# Values estimated by a neural network for real and hypothetical materials

When Rb₄Tl₂O₉F₃ [Cmce] is calculated with ML-r2SCAN+U (remark: without LO-TO splitting), the highest zone-center phonon frequency is 1320 cm⁻¹.
When C15H19CuN3O2 [P-1] is calculated with ML-PBE0 (remark: without LO-TO splitting), the highest zone-center phonon frequency is 3372 cm⁻¹.
We ran ML-r2SCAN+rVV10 on SrGaAlTe₄ [P4/nbm] (remark: without LO-TO splitting) and found that its highest zone-center phonon frequency is 336 cm⁻¹.
When BeCdTe2 [P-4m2] is calculated with ML-r2SCAN+rVV10 (remark: without LO-TO splitting), the highest zone-center phonon frequency is 452 cm⁻¹.
When MgGeTeO6 [P312] is calculated with ML-r2SCAN+U (remark: without LO-TO splitting), the highest zone-center phonon frequency is 726 cm⁻¹.
We ran ML-r2SCAN on Yb₆Ti₂Fe₃Se₃O₂₁ [P1̄] (remark: without LO-TO splitting) and found that its highest zone-center phonon frequency is 761 cm⁻¹.
We ran ML-r2SCAN+rVV10 on Tl₂MgBiAs [R3c] (remark: without LO-TO splitting) and found that its highest zone-center phonon frequency is 245 cm⁻¹.
We ran ML-PBEsol+U on zinc nitride fluoride [Pna2₁] (remark: without LO-TO splitting) and found that its highest zone-center phonon frequency is 768 cm⁻¹.